Learned estimates of DFT results for known or invented materials

ML-HSE06 + SOC run on Zn0.3125Cd0.6875Se/In0.9375Al0.0625P on In0.35Ga0.65As(001) (remark: this method failed a lab check) finished: hole barrier from the first layer into the second = -0.27 eV
ML-r²SCAN with HSE06 band edges run on Bi25InO39 (P1, no. 1), In interstitial (In_{i}), in the growth that favours it most (remark: further charges may be stable) finished: formation energy with Fermi level in mid gap = 1.74 eV
ML-r2SCAN meta-GGA run on TlPbP3S6 (Fdd2, no. 43) finished: hole mass = 2.66 m_e
ML-r²SCAN+rVV10 run on amorphous Ge50Se35Si15 (remark: a learned potential made the glass) finished: Young's modulus = 46.7 GPa
ML-r2SCAN meta-GGA run on Li6PdZn2 (R-3m, no. 166), (11-20)-oriented surface finished: work function = 2.96 eV
ML-r²SCAN+rVV10 run on Ag2CdSiS4 (Pc, no. 7) finished: hole mass = 1.60 m_e
ML-r²SCAN with HSE06 band edges run on GaP (P63mc), C on P's site, in the growth that favours it most (remark: further charges may be stable) finished: formation energy with Fermi level in mid gap = 1.14 eV
ML-r2SCAN meta-GGA run on LuSc2SbAs2O12 (R3) finished: hole mass = 6.5 m_e
ML-r2SCAN meta-GGA run on Co2GaGe (Fm-3m), Ge and Ga on each other's sites, charge: 0 finished: energy to exchange two nearby atoms = 0.40 eV
ML-r²SCAN+rVV10 run on AgMg2AlSe4 (I-42m, no. 121), at 300 K finished: isotopically pure lattice thermal conductivity = 2.52 W/(m K)
ML-r2SCAN meta-GGA run on Y3Ni on amorphous ZrO2 (remark: a learned potential made the glass) finished: unrelaxed work of separation = 4.44 J/m²
ML-r2SCAN meta-GGA run on K2Li3TlO4 (P21/c) finished: bulk modulus = 54 GPa